# Values estimated by a neural network for possibly hypothetical materials (not first-principles results)

YSb/ZnO(10-10) contact
functional: ML-r²SCAN
interface energy: -1.89 J/m²

Sn/AlGaN2(0001) contact
functional: ML-r²SCAN
interface energy: 1.18 J/m²

AuCu/AlGaN2(0001) contact
functional: ML-r²SCAN
interface energy: 1.37 J/m²

Mo2N/InGaAs2(001) contact
functional: ML-r²SCAN
interface energy: 1.06 J/m²

Ti2N/Si(001) contact, with interfacial S
functional: ML-r²SCAN
interface energy: 0.86 J/m²

HfPd3 on Si(111)
functional: ML-r²SCAN
interface energy: 0.80 J/m²

Rh/H-terminated diamond(110) contact
functional: ML-r²SCAN
interface energy: 1.52 J/m²

Sc3CoC4/AlSb(110) contact
functional: ML-r²SCAN
interface energy: 0.34 J/m²

Y3Si5/AlP(110) contact
functional: ML-r²SCAN
interface energy: 0.24 J/m²

ScAl3/CdS(000-1) contact
functional: ML-r²SCAN
interface energy: -0.61 J/m²

Mg2Au/AlGaAs2(001) contact
functional: ML-r²SCAN
interface energy: 0.48 J/m²

ZrNi3/InAs(110) contact
functional: ML-r²SCAN
interface energy: 0.77 J/m²

ZrNi/GaP(001) contact
functional: ML-r²SCAN
interface energy: -0.49 J/m²

NbRh/β-Ga2O3(-201) contact
functional: ML-r²SCAN
interface energy: -0.20 J/m²

OsO2/CdSe(10-10) contact
functional: ML-r²SCAN
interface energy: 0.16 J/m²

Nb3In/Ga2AsSb(001) contact
functional: ML-r²SCAN
interface energy: 0.41 J/m²